Properties predicted by machine learning (not simulated directly).

Ba4FeNbO8 [Cmmm]; ML-r2SCAN+U and HSE06; static dielectric constant 29
Y4CAsS2 [I4/mmm, tetragonal]; ML-DFT-r2SCAN; formation energy -1.8 eV per atom
Sc5AsSe4 [I4/m]; ML-DFT-HSE06; estimated band gap 0.0 eV
a-Al2O3 with a crystalline Pd metal gate; ML-DFT-r2SCAN (remark: a learned potential made the glass); unrelaxed work of separation 1.0 J/m²